These calculated values have been blurred a little, so none is exact

approximate HSE06 run on β-Si3N4, C on the Si sublattice and the Si vacancy on neighbouring sites (remark: the host may rearrange around C_Si–v_Si(-1); C_Si–v_Si can rearrange into a lower defect) finished: depth of the 0/-1 level below the CBM = 4.09 eV
approximate HSE06 run on diamond (C), nearest-neighbour configuration of Al on the C sublattice and B on the C sublattice finished: binding energy (positive if they attract) (Al_C(0) + B_C(-1) → Al_C–B_C(-1)) = -0.06 eV
approximate HSE06 run on diamond cubic Si, Se on Si's site next to Se on Si's site finished: energy of the +1/0 transition above the valence band top = 0.86 eV
approximate HSE06 run on α-quartz SiO2 [P3221], Ge on the Si sublattice in the first coordination shell of one Cu atom in an interstitial position finished: equilibrium binding energy at the valence band's top = -0.45 eV
approximate HSE06 run on monoclinic HfO2 [P21/c], Lu_Hf-S_O complex (remark: Lu_Hf–S_O(+7) may not be converged; the host may rearrange around Lu_Hf–S_O(+5); Lu_Hf–S_O(+5) may not be converged; a level of Lu_Hf–S_O may be missing) finished: transition level for +7/+5 relative to the VBM = 0.68 eV
approximate HSE06 run on monoclinic ZrO2 [P21/c], C at an O site paired with a F atom at an interstitial site (remark: C_O–F_i(0) can rearrange into a lower defect; the host may rearrange around C_O–F_i(0); C_O–F_i(-1) can rearrange into a lower defect; the host may rearrange around C_O–F_i(-1); C_O–F_i can rearrange into a lower defect) finished: energy of the 0/-1 transition below the conduction band bottom = 1.79 eV
approximate HSE06 run on alpha-Al2O3, 1NN complex of the La-on-Al substitution with Ge substituting for Al (remark: some electrons of Ge_Al–La_Al(-3) may be the host's own; some electrons of Ge_Al(-3) may be the host's own) finished: binding energy (positive if they attract) (Ge_Al(-3) + La_Al(0) → Ge_Al–La_Al(-3)) = 1 eV
approximate HSE06 run on SiGe, mobile interstitial Fe [0], ordered zinc-blende, unpaired electrons: 2 (remark: The search reached its limit of time before it had tried every likely hop, so a lower path is likelier than usual) finished: diffusion barrier (in all three dimensions) = 0.75 eV